Task: estimate the ML-r²SCAN+rVV10 result for amorphous Si37Te9Se54 (remark: a learned potential made the glass).
Answer: energy of formation ΔE<sub>f</sub> -0.3 eV per atom

Task: estimate the ML-r²SCAN result for amorphous Co78P10Si12 (remark: a learned potential made the glass).
Answer: energy of formation ΔE<sub>f</sub> -0.1 eV per atom

Q: What does ML-r²SCAN+rVV10 give for melt-quenched amorphous Sn<sub>0.88</sub>Ga<sub>0.12</sub>O<sub>1.94</sub> (remark: a learned potential made the glass)?
A: The energy of formation ΔE<sub>f</sub> is -1.8 eV per atom.

Task: estimate the ML-r²SCAN+rVV10 result for melt-quenched amorphous silicon boron zirconium oxynitride (Si<sub>0.78</sub>B<sub>0.16</sub>Zr<sub>0.06</sub>O<sub>0.202</sub>N<sub>1.145</sub>) (remark: a learned potential made the glass).
Answer: energy of formation ΔE<sub>f</sub> -1.3 eV per atom

Task: estimate the ML-r²SCAN+rVV10 result for melt-quenched amorphous Ta<sub>0.79</sub>H<sub>0.21</sub> (1.923 g/cm3) (remark: a learned potential made the glass).
Answer: energy of formation ΔE<sub>f</sub> 0.1 eV per atom

Task: estimate the ML-r²SCAN+rVV10 result for melt-quenched amorphous Al<sub>0.66</sub>Ge<sub>0.3</sub>Te<sub>0.04</sub>O<sub>1.67</sub> (remark: a learned potential made the glass).
Answer: energy of formation ΔE<sub>f</sub> -2.6 eV per atom

Task: estimate the ML-r²SCAN+rVV10 result for amorphous B24Ga48N28 at 3.221 g/cm³ (remark: a learned potential made the glass).
Answer: energy of formation ΔE<sub>f</sub> -0.2 eV per atom

Task: estimate the ML-r²SCAN+rVV10 result for melt-quenched amorphous tantalum aluminum boron oxynitride (Ta<sub>0.74</sub>Al<sub>0.18</sub>B<sub>0.08</sub>O<sub>1.685</sub>N<sub>0.37</sub>) (remark: a learned potential made the glass).
Answer: energy of formation ΔE<sub>f</sub> -2.7 eV per atom

Q: What does ML-r²SCAN+rVV10 give for melt-quenched amorphous Y<sub>0.76</sub>Si<sub>0.14</sub>Nb<sub>0.1</sub>O<sub>1.67</sub> (remark: a learned potential made the glass)?
A: The energy of formation ΔE<sub>f</sub> is -3.6 eV per atom.

Task: estimate the ML-r²SCAN+rVV10 result for melt-quenched amorphous In<sub>0.48</sub>Si<sub>0.41</sub>Y<sub>0.11</sub>O<sub>1.7</sub> (remark: a learned potential made the glass).
Answer: energy of formation ΔE<sub>f</sub> -2.5 eV per atom

Task: estimate the ML-r²SCAN+rVV10 result for amorphous Al75B15Si10 oxynitride with 35% N (remark: a learned potential made the glass).
Answer: energy of formation ΔE<sub>f</sub> -2.4 eV per atom

Task: estimate the ML-r²SCAN+rVV10 result for melt-quenched amorphous Se<sub>0.41</sub>Ge<sub>0.25</sub>Ga<sub>0.18</sub>Si<sub>0.16</sub> (remark: a learned potential made the glass).
Answer: energy of formation ΔE<sub>f</sub> -0.2 eV per atom

Task: estimate the ML-r²SCAN+rVV10 result for melt-quenched amorphous La<sub>0.46</sub>Si<sub>0.29</sub>Ta<sub>0.16</sub>Al<sub>0.09</sub>O<sub>1.81</sub> (remark: a learned potential made the glass).
Answer: energy of formation ΔE<sub>f</sub> -3.4 eV per atom

Q: What does ML-r²SCAN+rVV10 give for amorphous W82H18 at 2.372 g/cm³ (remark: a learned potential made the glass)?
A: The energy of formation ΔE<sub>f</sub> is 0.5 eV per atom.

Task: estimate the ML-r²SCAN+rVV10 result for melt-quenched amorphous Sc<sub>0.39</sub>Mg<sub>0.24</sub>Hf<sub>0.23</sub>Ge<sub>0.14</sub>O<sub>1.56</sub> (remark: a learned potential made the glass).
Answer: energy of formation ΔE<sub>f</sub> -3.3 eV per atom

Q: What does ML-r²SCAN+rVV10 give for melt-quenched amorphous Hf<sub>0.45</sub>Al<sub>0.32</sub>Ti<sub>0.23</sub>O<sub>1.84</sub> (remark: a learned potential made the glass)?
A: The energy of formation ΔE<sub>f</sub> is -3.5 eV per atom.

Q: What does ML-r²SCAN+rVV10 give for melt-quenched amorphous Ti<sub>0.59</sub>Hf<sub>0.29</sub>Lu<sub>0.12</sub>O<sub>1.94</sub> (remark: a learned potential made the glass)?
A: The energy of formation ΔE<sub>f</sub> is -3.5 eV per atom.

Task: estimate the ML-r²SCAN+rVV10 result for amorphous Mg57Al43 oxynitride with 83% N (remark: a learned potential made the glass).
Answer: energy of formation ΔE<sub>f</sub> -1.5 eV per atom

Task: estimate the ML-r²SCAN+rVV10 result for melt-quenched amorphous Si<sub>0.7</sub>Al<sub>0.24</sub>Ba<sub>0.06</sub>O<sub>1.82</sub> (remark: a learned potential made the glass).
Answer: energy of formation ΔE<sub>f</sub> -3.0 eV per atom

Q: What does ML-r²SCAN give for a-Mn<sub>0.56</sub>B<sub>0.27</sub>La<sub>0.17</sub> (remark: a learned potential made the glass)?
A: The energy of formation ΔE<sub>f</sub> is 0.0 eV per atom.

Q: What does ML-r²SCAN+rVV10 give for melt-quenched amorphous Hf<sub>0.56</sub>Al<sub>0.29</sub>Si<sub>0.15</sub>O<sub>1.86</sub> (remark: a learned potential made the glass)?
A: The energy of formation ΔE<sub>f</sub> is -3.5 eV per atom.

Task: estimate the ML-r²SCAN+rVV10 result for melt-quenched amorphous Ge<sub>0.37</sub>Si<sub>0.36</sub>Te<sub>0.27</sub> (remark: a learned potential made the glass).
Answer: energy of formation ΔE<sub>f</sub> 0.1 eV per atom

Task: estimate the ML-r²SCAN+rVV10 result for melt-quenched amorphous titanium silicon oxynitride (Ti<sub>0.89</sub>Si<sub>0.11</sub>O<sub>0.8</sub>N<sub>0.8</sub>) (remark: a learned potential made the glass).
Answer: energy of formation ΔE<sub>f</sub> -2.3 eV per atom

Q: What does ML-r²SCAN+rVV10 give for melt-quenched amorphous germanium-carbon-hydrogen (13 at.% Ge, 64 at.% C and 23 at.% H, 2.333 g/cm3) (remark: a learned potential made the glass)?
A: The energy of formation ΔE<sub>f</sub> is 0.4 eV per atom.

Task: estimate the ML-r²SCAN+rVV10 result for melt-quenched amorphous aluminum silicon oxynitride (Al<sub>0.56</sub>Si<sub>0.44</sub>O<sub>1.428</sub>N<sub>0.195</sub>) (remark: a learned potential made the glass).
Answer: energy of formation ΔE<sub>f</sub> -2.8 eV per atom

Q: What does ML-r²SCAN+rVV10 give for melt-quenched amorphous Sc<sub>0.46</sub>In<sub>0.39</sub>Sn<sub>0.15</sub>O<sub>1.57</sub> (remark: a learned potential made the glass)?
A: The energy of formation ΔE<sub>f</sub> is -2.7 eV per atom.

Q: What does ML-r²SCAN+rVV10 give for melt-quenched amorphous Si<sub>0.87</sub>Hf<sub>0.13</sub>O<sub>x</sub> (remark: a learned potential made the glass)?
A: The energy of formation ΔE<sub>f</sub> is -3.0 eV per atom.

Task: estimate the ML-r²SCAN+rVV10 result for amorphous Ta60Al29Si11 oxide (remark: a learned potential made the glass).
Answer: energy of formation ΔE<sub>f</sub> -3.0 eV per atom

Q: What does ML-r²SCAN+rVV10 give for melt-quenched amorphous P<sub>0.64</sub>Al<sub>0.36</sub>O<sub>2.14</sub> (remark: a learned potential made the glass)?
A: The energy of formation ΔE<sub>f</sub> is -2.7 eV per atom.

Q: What does ML-r²SCAN+rVV10 give for a-Ta–La–Si–O (22.2 at.% Ta, 7.1 at.% La, 1.5 at.% Si and 69.2 at.% O) (remark: a learned potential made the glass)?
A: The energy of formation ΔE<sub>f</sub> is -3.2 eV per atom.

Q: What does ML-r²SCAN+rVV10 give for melt-quenched amorphous Se<sub>0.61</sub>Te<sub>0.22</sub>In<sub>0.17</sub> (remark: a learned potential made the glass)?
A: The energy of formation ΔE<sub>f</sub> is -0.2 eV per atom.

Q: What does ML-r²SCAN+rVV10 give for melt-quenched amorphous Sc-O (20 at.% O, balance Sc, 2.775 g/cm3) (remark: a learned potential made the glass)?
A: The energy of formation ΔE<sub>f</sub> is -0.9 eV per atom.